Surrogate-model predictions

According to surrogate r2SCAN+rVV10, trigonal Sb₂Te (0001) grown on rhombohedral Ca₂Pt₃O₈ (0001) (remark: this method failed a lab check: work of separation) has a W_sep of 0.43 J/m^2.
At the surrogate r2SCAN+rVV10 level, α2-Ti₃Al (0001) grown on orthorhombic Ge₂ON₂ (110) (remark: this method failed a lab check: work of separation) shows a W_sep of 3.16 J/m^2.
According to surrogate r2SCAN+rVV10, monoclinic Bi₂In₄S₉ (001) grown on tetragonal Cu₂S (100) has a W_sep of 0.69 J/m^2.
According to surrogate r2SCAN+rVV10, Pa-3 RuTe2(111) on Fm-3m K2S(111) has a W_sep of 0.41 J/m^2.
At the surrogate r2SCAN+rVV10 level, orthorhombic W₂C (010) grown on orthorhombic Zr₃AlN (010) shows a W_sep of 4.64 J/m^2.
At the surrogate r2SCAN+rVV10 level, orthorhombic MgB₄ (100) grown on orthorhombic Ag₂BaSnSe₄ (010) shows a W_sep of 0.62 J/m^2.
At the surrogate r2SCAN+rVV10 level, bcc Mo (111) grown on antifluorite Ir₂P (110) shows a W_sep of 4.81 J/m^2.
According to surrogate r2SCAN+rVV10, cubic Si (100) grown on kesterite Cu₂ZnGeTe₄ (001) has a W_sep of 1.6 J/m^2.
At the surrogate r2SCAN+rVV10 level, a NiAl (110)/TaN-terminated TaN (101̄1) (tungsten carbide structure) stack (remark: this method has passed no lab check, and failed one on pairs that react) shows a W_sep of 2.89 J/m^2.
According to surrogate r2SCAN+rVV10, cubic ScAl₃ (111) grown on rhombohedral B (101̄1) (remark: this method failed a lab check: work of separation) has a W_sep of 3.13 J/m^2.
According to surrogate r2SCAN+rVV10, cubic RuAl (110) grown on orthorhombic Co₂Si (001) has a W_sep of 3.94 J/m^2.
At the surrogate r2SCAN+rVV10 level, α2-Ti₃Al (101̄0) grown on fcc Al (111) shows a W_sep of 3.27 J/m^2.